Estimated by a model fitted to DFT

According to ML-HSE06, interstitial Te with charge -2 in BAs (zinc-blende) has a kinetic barrier to long-range diffusion of 1.77 eV. According to ML-r2SCAN, Cl on the As site paired with a As vacancy, q = +1 in GaAs (zinc-blende) has a kinetic barrier to long-range diffusion of 2.66 eV. According to surrogate HSE06, Pd on Si's site next to interstitial F in c-Si (remark: shallow levels aren't counted) has a ε(+1/0) above the valence band maximum of 0.62 eV. According to surrogate HSE06, a nearest-neighbor pair of W at an In site and Be at an In site in bixbyite In2O3 [Ia-3] has a neutral binding energy of 2.91 eV. At the ML-estimated HSE06 level, the 1NN complex of the P_Zr substitutional defect with Ta occupying one Zr site in monoclinic ZrO2 [P21/c] shows a binding energy associated with P_Zr(-2) + Ta_Zr(0) → P_Zr–Ta_Zr(-2) of 0.62 eV. According to surrogate HSE06, Sn at a site normally held by Si directly beside a vacancy left by a missing N atom in β-Si3N4 has a binding energy for Sn_Si(0) + v_N(+1) → Sn_Si–v_N(+1) of 1.68 eV. At the ML-predicted HSE06 level, Sc occupying one Hf site paired with the As_Hf substitutional defect at nearest-neighbour distance in monoclinic HfO2 [P21/c] (remark: shallow levels aren't counted) shows a 0/-2 thermodynamic level below the CBM of 2.22 eV. According to ML-estimated HSE06, the nearest-neighbour pair of the Y-on-Al substitution and one Sr atom in place of a host Al atom in wurtzite AlN (remark: shallow levels aren't counted) has a +1/0 ionization level above the VBM of 0.78 eV. At the ML-estimated r2SCAN level, Sb(i) in charge state 0 in CdTe [F-43m] (zinc-blende) shows an energy barrier for diffusion (excluding formation) of 0.5 eV. At the ML-predicted r2SCAN level, Mg_i in charge state +2 in 4H-SiC shows a migration enthalpy of 2.46 eV. At the surrogate HSE06 level, a complex of a Sn atom occupying a Si site and a Be atom at an interstitial site in α-quartz SiO2 (remark: shallow levels aren't counted) shows an energy of the +2/+1 transition above the valence band top of 3.23 eV. At the ML-predicted r2SCAN level, substitutional Zr on the Zn sublattice diffusing with a Zn vacancy, q = 0 in zinc-blende ZnTe shows a migration barrier of 1.47 eV. According to ML-predicted HSE06, Mo on Sc's site next to interstitial Mn in cubic Sc2O3 [Ia-3] (remark: shallow levels aren't counted) has a +5/+4 thermodynamic level (from VBM) of 1.22 eV. At the ML-HSE06 level, the C_N-S_O complex in Si2N2O [Cmc21] shows a binding energy with pair and constituents neutral of 0.14 eV. According to ML-estimated HSE06, one La atom in place of a host Al atom directly beside the I_O substitutional defect in α-Al2O3 (remark: shallow levels aren't counted) has a transition level above valence band (+1/-1) of 7.23 eV. At the ML-estimated HSE06 level, a nearest-neighbor pair of an In_Sn substitution and B in place of one Sn atom in litharge-type SnO shows a complex binding energy with E_F at mid-gap of 0.39 eV. At the ML-estimated HSE06 level, Sb replacing a La atom paired with substitutional Si on the O sublattice in hexagonal La2O3 (remark: shallow levels aren't counted) shows a position of the +4/+2 level above the VBM of 2.59 eV. According to surrogate HSE06, Al interstitial [-1] in rock-salt MgO has a long-range migration barrier of 1.02 eV. According to ML-predicted HSE06, one W atom in place of a host Zn atom as a nearest neighbour of P on the In sublattice in InGaZnO4 [P2/m] (an ordered alloy) has a binding energy for P_In(0) + W_Zn(+2) → P_In–W_Zn(+2) of 0.36 eV. According to ML-HSE06, Re on the C site next to interstitial Cl in diamond (remark: shallow levels aren't counted) has a +1/0 ionization level above the VBM of 3.25 eV. According to surrogate r2SCAN, B migration by the vacancy mechanism in CoSi2 [Fm-3m] (fluorite-type, on Co's site, paired with a vacancy of Co) has a migration barrier of 2.41 eV. At the ML-HSE06 level, mobile interstitial Ge carrying total charge +2 in WSe2 (bulk 2H) shows an activation energy for migration of 1.42 eV. At the estimated hybrid DFT (HSE06) level, the complex formed by substitutional Te and vanadium at an interstitial site in Ge shows an association energy (Te_{Ge}^{2+} + vanadium_{i}^{+} ⇌ (Te_{Ge}–vanadium_{i})^{3+}, energy cost of separating the pair) of -0.29 eV. At the ML-HSE06 level, B at a N site paired with a K atom at an interstitial site in bulk hexagonal BN (remark: shallow levels aren't counted) shows a CBM-referenced depth of ε(+1/0) of 3.46 eV.